Machine-learning estimates for known or invented materials (not simulated directly):

We ran ML-r²SCAN+rVV10 with HSE06 band edges on a Co$_{Ag}$ center in ordered AgAlTe$_{0.5}$Se$_{1.5}$ (C2) (remark: further charges may be stable) and found that its ε(+1/0) − E$_{v}$ is 1.03 eV. When a Bi$_{Sn}$ center in BaGaSnH (P3m1) is calculated with ML-r²SCAN with HSE06 band edges (remark: further charges may be stable), the ε(+1/0) − E$_{v}$ is 0.80 eV. We ran ML-r²SCAN+rVV10 on BaPtAuSb$_{2}$ (P2$_{1}$/m) and found that its heat of formation is -0.81 eV atom⁻¹. We ran ML-r2SCAN on a neutral V$_{U}$ center in U$_{3}$Ni$_{3}$Au$_{4}$ (I$\bar{4}$3d) (U-rich limit) and found that its formation enthalpy is 2.83 eV. We ran ML-r²SCAN+rVV10 on the Rh(111)/W-terminated W$_{2}$B(001) interface (remark: this method failed a lab check) and found that its reversible work per unit area to separate the interface into two free surfaces is 6.19 J m-2. We ran ML-r2SCAN on Bi$_{0.48}$Zn$_{0.24}$W$_{0.17}$Sn$_{0.11}$O$_{1.69}$ glass (remark: a learned potential made the glass) and found that its ε$_{s}$ is 21.5. When Zr$_{2}$PTe$_{2}$ in bilayer form is calculated with ML-r²SCAN+rVV10 (remark: this method failed a lab check), the energy per unit area required to separate the layers is 0.361 J m-2. We ran ML-r2SCAN on BaLa$_{2}$CrN$_{4}$ (Cmcm) and found that its heat of formation is -1.22 eV atom⁻¹.